Approximate values from a learned model for known or invented materials.

amorphous As29Ga7Se39S25; an ML model of a learned potential; ρ_mass: 3.85 g/cm^3
a-AlSmO3/InAlAs2 insulator-semiconductor interface; ML-r2SCAN with hybrid band edges (remark: a learned potential made the glass; this method failed a lab check; 4f levels left out); conduction band discontinuity (insulator relative to the semiconductor): 1.89 eV